Estimates for ideal, clean interfaces

Task: estimate the ML-predicted r²SCAN+rVV10 result for the ZrB$_{2}$(10$\bar{1}$1) (P6/mmm)/VP(10$\bar{1}$0) (P6$_{3}$/mmc) interface.
Answer: work of separation 2.77 J/m²

Q: What does ML-predicted r²SCAN+rVV10 give for the Sc$_{3}$InN(110) (Pm$\bar{3}$m)/NaMgF$_{3}$(001) (Pnma) interface (remark: this method failed a lab check: work of separation)?
A: The work of separation is 0.97 J/m².

Task: estimate the ML-predicted r²SCAN+rVV10 result for the interface between NiAl(110) and AlN(10$\bar{1}$0) (wurtzite type) (remark: this method failed its lab check).
Answer: work of separation 2.27 J/m²

Task: estimate the ML-predicted r²SCAN+rVV10 result for the Y$_{2}$BiO$_{2}$(001) (I4/mmm)/Ar(100) (Fm$\bar{3}$m) interface (remark: this method failed a lab check: work of separation).
Answer: work of separation 0.18 J/m²

Q: What does ML-predicted r²SCAN+rVV10 give for the Ta$_{5}$Ge$_{3}$(110) (I4/mcm)/YAg(110) (Pm$\bar{3}$m) interface?
A: The work of separation is 3 J/m².

Task: estimate the ML-predicted r²SCAN+rVV10 result for the LuS(100) (Fm$\bar{3}$m)/LiPb(10$\bar{1}$1) (R$\bar{3}$m) interface.
Answer: work of separation 0.99 J/m²

Q: What does ML-predicted r²SCAN+rVV10 give for the MgCl$_{2}$(0001) (P$\bar{3}$m1)/Ag$_{2}$SeO$_{4}$(001) (Fddd) interface?
A: The work of separation is 0.29 J/m².

Task: estimate the ML-predicted r²SCAN+rVV10 result for the Zr$_{5}$Te$_{4}$(100) (I4/m)/La$_{2}$Hf$_{2}$O$_{7}$(110) (Fd$\bar{3}$m) interface (remark: this method failed a lab check: work of separation).
Answer: work of separation 1.1 J/m²

Task: estimate the ML-predicted r²SCAN+rVV10 result for the YbSi$_{2}$(11$\bar{2}$0) (P6/mmm)/MgCl$_{2}$(0001) (P$\bar{3}$m1) interface (remark: this method failed a lab check: work of separation).
Answer: work of separation 0.31 J/m²

Q: What does ML-predicted r²SCAN+rVV10 give for P63/mmc Hf2S(10-12) on Fm-3m PbTe(100) (remark: this method failed a lab check: work of separation)?
A: The work of separation is 2.17 J/m².

Q: What does ML-predicted r²SCAN+rVV10 give for the SnO$_{2}$(100) (P4$_{2}$/mnm)/MgAl$_{2}$Se$_{4}$(0001) (R$\bar{3}$m) interface?
A: The work of separation is 0.33 J/m².

Task: estimate the ML-predicted r²SCAN+rVV10 result for the PdCoO$_{2}$(0001) (R$\bar{3}$m)/HfZrO$_{4}$(10$\bar{2}$) (P2$_{1}$) [ferroelectric hafnia (210)] interface (remark: this method failed a lab check: work of separation).
Answer: work of separation 2.21 J/m²

Q: What does ML-predicted r²SCAN+rVV10 give for the interface between V(110) and ZrSi$_{2}$(001) (C49 type) (remark: this method has passed no lab check, and failed one on pairs that react)?
A: The work of separation is 3.86 J/m².

Task: estimate the ML-predicted r²SCAN+rVV10 result for the interface between Au(001) and Ti-terminated Ti$_{3}$SiC$_{2}$(0001) (312 MAX type) (remark: this method has passed no lab check, and failed one on pairs that react).
Answer: work of separation 4.57 J/m²

Q: What does ML-predicted r²SCAN+rVV10 give for the HgIn(11$\bar{2}$0) (R$\bar{3}$m)/LaSeF(10$\bar{1}$2) (P6$_{3}$/mmc) interface (remark: this method failed a lab check: work of separation)?
A: The work of separation is 0.76 J/m².

Task: estimate the ML-predicted r²SCAN+rVV10 result for the K$_{2}$PdCl$_{4}$(111) (P4/mmm)/TlInSe$_{2}$(110) (I4/mcm) interface.
Answer: work of separation 0.28 J/m²

Q: What does ML-predicted r²SCAN+rVV10 give for the W(100) (Im$\bar{3}$m)/HfSe$_{2}$(0001) (P$\bar{3}$m1) interface (remark: this method failed a lab check: work of separation)?
A: The work of separation is 1.78 J/m².

Task: estimate the ML-predicted r²SCAN+rVV10 result for the LaGa$_{2}$(10$\bar{1}$2) (P6/mmm)/TbZn(111) (Pm$\bar{3}$m) interface.
Answer: work of separation 2.37 J/m²

Task: estimate the ML-predicted r²SCAN+rVV10 result for Pmmn RuB2(100) on P6/mmm YGa2(11-20).
Answer: work of separation 2.72 J/m²

Task: estimate the ML-predicted r²SCAN+rVV10 result for the Mg$_{2}$Si(111) (Fm$\bar{3}$m)/Bi$_{4}$Te$_{3}$(10$\bar{1}$4) (R$\bar{3}$m) interface.
Answer: work of separation 0.8 J/m²

Task: estimate the ML-predicted r²SCAN+rVV10 result for the Ra(110) (Im$\bar{3}$m)/NbB(010) (Cmcm) interface.
Answer: work of separation 1.24 J/m²

Task: estimate the ML-predicted r²SCAN+rVV10 result for the Ba$_{2}$OTe(001) (P4/nmm)/ZnO$_{2}$H$_{2}$(101) (P2$_{1}$2$_{1}$2$_{1}$) interface.
Answer: work of separation 0.48 J/m²

Task: estimate the ML-predicted r²SCAN+rVV10 result for Pm-3m CoGa(110) on Pm-3m TaIr3(100).
Answer: work of separation 4.75 J/m²

Q: What does ML-predicted r²SCAN+rVV10 give for I4/mmm ZrAl3(001) on I-42d MgGeP2(110) (remark: this method failed a lab check: work of separation)?
A: The work of separation is 1.63 J/m².

Q: What does ML-predicted r²SCAN+rVV10 give for the Cr$_{3}$C$_{2}$(001) (Pnma)/HfGe$_{2}$(021) (Cmcm) interface?
A: The work of separation is 3.26 J/m².

Q: What does ML-predicted r²SCAN+rVV10 give for the Mn$_{2}$Au(001) (I4/mmm)/V$_{2}$C(111) (Pbcn) interface?
A: The work of separation is 4.03 J/m².

Task: estimate the ML-predicted r²SCAN+rVV10 result for the interface between Na(110) and Sr-terminated SrZrO$_{3}$(101) (orthorhombic perovskite type) (remark: this method failed a lab check: a work of adhesion's change between two substrates).
Answer: work of separation 0.51 J/m²

Task: estimate the ML-predicted r²SCAN+rVV10 result for the Mo$_{2}$C(101) (Pbcn)/BaTe$_{2}$(100) (I4/mcm) interface (remark: this method failed a lab check: work of separation).
Answer: work of separation 2.07 J/m²

Task: estimate the ML-predicted r²SCAN+rVV10 result for the Y$_{5}$Si$_{3}$(10$\bar{1}$0) (P6$_{3}$/mcm)/NbN(100) (Fm$\bar{3}$m) interface.
Answer: work of separation 2.15 J/m²

Q: What does ML-predicted r²SCAN+rVV10 give for the SiO$_{2}$(01$\bar{1}$1) (P3$_{2}$21)/Li$_{2}$CN$_{2}$(101) (I4/mmm) interface?
A: The work of separation is 1.42 J/m².

Q: What does ML-predicted r²SCAN+rVV10 give for the SrRuO$_{3}$(010) (Pnma)/NbIr(101) (P4/mmm) interface?
A: The work of separation is 4.33 J/m².

Q: What does ML-predicted r²SCAN+rVV10 give for the Mo$_{3}$Te$_{4}$(10$\bar{1}$1) (R$\bar{3}$)/LaZn(110) (Pm$\bar{3}$m) interface?
A: The work of separation is 1.71 J/m².